At the ML-r²SCAN+U level, Ba1 Be2 Cu1 Mo1 O6 (space group No. 8) shows a J_s of 0.006 T.
According to ML-r²SCAN, Li3Ba2Ni3C3 (space group Pmmm) has a J_s of 0.008 T.
At the ML-r²SCAN+rVV10 level, ZnCrTiSe3S (space group Imm2) shows a J_s of 0.281 T.
According to ML-r²SCAN, Hf2 Mn3 Zr3 (space group No. 191) has a J_s of 0.024 T.
According to ML-r²SCAN, Co1 H4 Ir2 (space group No. 123) has a J_s of 0.005 T.
At the ML-r²SCAN+U level, HgMnI3 (space group R-3) shows a J_s of 0.005 T.
According to ML-r²SCAN+U, F6 Mn4 O1 (space group No. 186) has a J_s of 0.000 T.
According to ML-r²SCAN+U, B2 Fe1 O6 Tl1 (space group No. 148) has a J_s of 0.000 T.